Calculated results with some random noise added

Q: What does approximate HSE06 give for the C-on-O substitution in the first coordination shell of substitutional N on the O site in monoclinic ZrO2 (remark: a level of C_O–N_O may be missing)?
A: The binding energy with pair and constituents neutral is 3.21 eV.

Task: estimate the approximate HSE06 result for a nearest-neighbor pair of substitutional La on the Hf sublattice and a F_O substitution in monoclinic HfO2 (P21/c).
Answer: binding energy evaluated at mid-gap 1.12 eV